Surrogate-model predictions

We ran estimated r2SCAN+rVV10 on the orthorhombic Nb₅B₆(010)/tetragonal YPO₄(100) interface (remark: this method failed a lab check: work of separation) and found that its work of separation per unit area is 1.4 J m-2.
We ran estimated r2SCAN+rVV10 on F-43m AlP(111)A on P63/mmc YSF(0001) and found that its work of separation per unit area is 1.3 J m-2.
When the tetragonal YSi₂(101)/monoclinic LaNbO₄(010) interface is calculated with estimated r2SCAN+rVV10 (remark: this method failed a lab check: work of separation), the work of separation per unit area is 1.02 J m-2.
We ran estimated r2SCAN+rVV10 on the rhombohedral PdCoO₂(0001)/orthorhombic PtSi(100) interface and found that its work of separation per unit area is 4.63 J m-2.
We ran estimated r2SCAN+rVV10 on the cubic CuAu₃(100)/hexagonal Cd(10-11) interface and found that its work of separation per unit area is 2.42 J m-2.
When the cubic Co(100)/cubic Ir₃Ge₇(100) interface is calculated with estimated r2SCAN+rVV10, the work of separation per unit area is 3.19 J m-2.
When the cubic TiW(100) [bcc (100)]/tetragonal FeF₂(101) interface is calculated with estimated r2SCAN+rVV10 (remark: this method failed a lab check: work of separation), the work of separation per unit area is 2.19 J m-2.
When the tetragonal FePt(001)/tetragonal PtS(101) interface is calculated with estimated r2SCAN+rVV10 (remark: this method failed a lab check: work of separation), the work of separation per unit area is 2.77 J m-2.
We ran estimated r2SCAN+rVV10 on the hexagonal Zr₅Al₃C(0001)/orthorhombic Co₂Si(101) interface and found that its work of separation per unit area is 4.56 J m-2.
When the cubic ZrN(100)/cubic YP(100) interface is calculated with estimated r2SCAN+rVV10, the work of separation per unit area is 1.2 J m-2.
When the tetragonal Ca₄As₂O(101)/orthorhombic CaCl₂(100) interface is calculated with estimated r2SCAN+rVV10, the work of separation per unit area is 0.58 J m-2.
We ran estimated r2SCAN+rVV10 on the cubic TmTl(111)/tetragonal ZrH₂(101) interface and found that its work of separation per unit area is 1.8 J m-2.